According to ML-HSE06 + SOC, the GaN/In₀.₁₈₇₅Al₀.₀₆₂₅Ga₀.₇₅N heterojunction, strained to Al₀.₁₈₇₅Ga₀.₈₁₂₅N (0001) (remark: this method failed a lab check) has a valence band discontinuity ΔE_v (positive if higher in GaN) of -0.19 eV.